TiNi9Ge2 [P4/mmm]; ML-DFT (r2SCAN); free-carrier plasma frequency 2.0 eV
ThFe2Co3 [P6/mmm]; ML-DFT (r2SCAN); free-carrier plasma frequency 3.6 eV
intermetallic TbHfCu$_{2}$ [P4/mmm]; ML-DFT (r2SCAN); free-carrier plasma frequency 4.2 eV
intermetallic TaMnCo$_{2}$ [Fm$\bar{3}$m]; ML-DFT (r2SCAN); free-carrier plasma frequency 4.0 eV
Sb4Te2Se [R-3m]; ML-r2SCAN+rVV10; free-carrier plasma frequency 0.7 eV
Na5Pd2Tl5 [R-3m]; ML-DFT (r2SCAN); free-carrier plasma frequency 3.8 eV
Au$_{6}$Pd$_{4}$Ir$_{9}$Nb$_{3}$Y$_{2}$ [R3m]; ML-DFT (r2SCAN); free-carrier plasma frequency 2.9 eV
intermetallic Ca$_{2}$IrPtSn$_{4}$ [C2/m]; ML-DFT (r2SCAN); free-carrier plasma frequency 4.0 eV